ML-r2SCAN with hybrid band edges predicts that InGaAs2 with an amorphous SrO overlayer (remark: a learned potential made the glass; this method failed a lab check) has a ΔE_c (SrO minus InGaAs2) of 1.8 eV. ML-r2SCAN with hybrid band edges gives Ga2AsP with an amorphous Tb2O3 overlayer (remark: a learned potential made the glass; this method failed a lab check; 4f levels left out) a ΔE_c (Tb2O3 minus Ga2AsP) of 1.2 eV. ML-r2SCAN with hybrid band edges gives GaN with an amorphous B0.8Nb0.2O1.7 overlayer (remark: a learned potential made the glass; this method failed a lab check) a ΔE_c (B0.8Nb0.2O1.7 minus GaN) of 2.0 eV. ML-r2SCAN with hybrid band edges predicts that 1L WS2 with an amorphous Al0.6Sm0.4O1.29N0.14 overlayer (remark: a learned potential made the glass; this method failed a lab check; 4f levels left out) has a ΔE_c (Al0.6Sm0.4O1.29N0.14 minus WS2) of 2.6 eV. ML-r2SCAN with hybrid band edges gives 1L MoS2 with an amorphous TbBO3 overlayer (remark: a learned potential made the glass; this method failed a lab check; 4f levels left out) a ΔE_c (TbBO3 minus MoS2) of 3.3 eV. ML-r2SCAN with hybrid band edges predicts that GaN with an amorphous SiSrO3 overlayer (remark: a learned potential made the glass; this method failed a lab check) has a ΔE_c (SiSrO3 minus GaN) of 2.6 eV. ML-r2SCAN with hybrid band edges predicts that 4H-SiC with an amorphous Dy2O3 overlayer (remark: a learned potential made the glass; this method failed a lab check; 4f levels left out) has a ΔE_c (Dy2O3 minus 4H-SiC) of -0.3 eV. ML-r2SCAN with hybrid band edges gives SiGe with an amorphous Nb0.6Hf0.4O2.3 overlayer (remark: a learned potential made the glass; this method failed a lab check) a ΔE_c (Nb0.6Hf0.4O2.3 minus SiGe) of 0.8 eV. ML-r2SCAN with hybrid band edges predicts that GaN with an amorphous Lu0.7Si0.3O1.65 overlayer (remark: a learned potential made the glass; this method failed a lab check) has a ΔE_c (Lu0.7Si0.3O1.65 minus GaN) of 2.2 eV. ML-r2SCAN with hybrid band edges gives amorphous Sc0.6Ga0.4O1.5 on GaN (remark: a learned potential made the glass; this method failed a lab check) a ΔE_c (Sc0.6Ga0.4O1.5 minus GaN) of 1.3 eV. ML-r2SCAN with hybrid band edges gives GaN with an amorphous Sc0.6La0.4O1.5 overlayer (remark: a learned potential made the glass; this method failed a lab check) a ΔE_c (Sc0.6La0.4O1.5 minus GaN) of 1.7 eV. ML-r2SCAN with hybrid band edges gives Si with an amorphous GaLuO3 overlayer (remark: a learned potential made the glass; this method failed a lab check) a ΔE_c (GaLuO3 minus Si) of 0.7 eV.